ML-r²SCAN predicts that a (10-11)-oriented surface of F6 K2 La1 Rb1 (R3) has a surface energy per unit area of 0.3 J/m^2. ML-r²SCAN predicts that In11 S16 (P-4m2) has a plasma energy of 2.0 eV. ML-r²SCAN predicts that the Mn–W antisite pair in Mn1 O4 W1 (Pnna) (charge: 0) has a ΔE for site exchange of a nearby atom pair of 2.6 eV. ML-RPBE gives a (110)-oriented surface of Ge14 Pd50 Sc7 Si2 (Cm) a S adsorption energy (RPBE) of -1.5 eV. ML-r²SCAN gives a (001)-oriented surface of Al3 La10 Ni3 Rh3 (P21/c) a surface energy per unit area of 0.9 J/m^2. ML-r²SCAN gives a (111)-oriented surface of Au1 Hg3 Na4 (P4/mmm) a work function of 2.8 eV. ML-r2SCAN+D3 predicts that amorphous Ga27Si7Se57S9 (remark: a learned potential made the glass) has an estimated energy gap excluding band tails of 1.9 eV. ML-r2SCAN+rVV10 predicts that monolayer PdS2 on Ir(110) has a Wad (unrelaxed) of 2.7 J/m^2. ML-r2SCAN+rVV10 predicts that rhombohedral RbLaO2(10-14) on an orthorhombic lead(II) oxide (100) substrate (remark: this method failed a lab check) has an ideal work of separation of 0.3 J/m^2. ML-HSE06 gives C15H11NOS2 (P-1) an estimated VBM–CBM gap of 2.9 eV. ML-HSE06 with spin–orbit coupling predicts that In0.9375Al0.0625As0.9375Sb0.0625/AlSb on GaAs0.9375Sb0.0625(001) (remark: this method failed a lab check) has a conduction band offset of AlSb with respect to In0.9375Al0.0625As0.9375Sb0.0625 of 0.6 eV. ML-r²SCAN predicts that CaLaScZrO6 (C2/m) has a K0 of 160 GPa. ML-HSE06 with spin–orbit coupling gives Si0.03125Ge0.96875/GaAs0.75Sb0.25 on InAs(001) (remark: this method failed a lab check) a conduction band offset of GaAs0.75Sb0.25 with respect to Si0.03125Ge0.96875 of 0.2 eV. ML-HSE06+D3 gives Hf1 Mg1 Sb2 (I-42d) an estimated VBM–CBM gap of 1.2 eV. ML-r²SCAN gives LiCaGaS3 (Pnma) a hole effective mass of 1.2 mₑ. ML-r2SCAN+rVV10 predicts that monolayer SnS2 on Ti3C2Cl2 has a Wad (unrelaxed) of 0.2 J/m^2. ML-r²SCAN gives the a-Al2O3/Mo3Ni interface (remark: a learned potential made the glass) a W_sep (unrelaxed) of 2.1 J/m^2. ML-r2SCAN with hybrid band edges gives the a-Sn0.9Al0.1O1.95/silicon interface (remark: a learned potential made the glass; this method failed a lab check) an electron barrier height of -1.3 eV. ML-HSE06 gives Cl1 H13 N2 O2 S1 W15 (P-1) an estimated VBM–CBM gap of 1.6 eV. ML-HSE06 with spin–orbit coupling gives the Ga0.875In0.125N/Ga0.9375In0.0625N interface grown on In0.375Ga0.625N(0001) (remark: this method failed a lab check) a valence band offset of In0.125Ga0.875N with respect to In0.0625Ga0.9375N of 0.0 eV. ML-r²SCAN predicts that amorphous Zn0.47Al0.19Sn0.19In0.15O1.36 (remark: a learned potential made the glass) has a dielectric constant κ (static) of 13. ML-r2SCAN+rVV10 gives amorphous Si78P22 oxynitride with 64% N (remark: a learned potential made the glass) a material density of 2.9 g/cm^3. ML-r²SCAN gives As3 Ca1 Mg2 P3 Pd6 (I4/mmm) a K0 of 112 GPa. ML-r²SCAN gives a (001)-oriented surface of Ca1 Cu1 In3 (Pnma) a work function of 3.7 eV.